## Fe(110)/monolayer SnS
ML-r²SCAN+rVV10 with HSE06 band edges results
remark: this method failed a lab check
n-type Schottky barrier height: 0.95 eV

## monolayer BiOBr on Ca2N
ML-r²SCAN+rVV10 with HSE06 band edges results
remark: this method failed a lab check
n-type Schottky barrier height: -0.67 eV